1. Zr (0001)/CaO (110) stack: ML-r²SCAN+rVV10 (remark: this method failed a lab check) work of interfacial separation per unit area 2.18 J/m2
2. Zn (0001)/BaWO$_{4}$ (101) stack: ML-r²SCAN+rVV10 (remark: this method failed a lab check) work of interfacial separation per unit area 0.46 J/m2
3. Ba (110)/W$_{2}$B (101) stack: ML-r²SCAN+rVV10 (remark: this method failed a lab check) work of interfacial separation per unit area 2.24 J/m2
4. NiAl (110)/PbF$_{2}$ (111) stack: ML-r²SCAN+rVV10 (remark: this method failed a lab check) work of interfacial separation per unit area 0.76 J/m2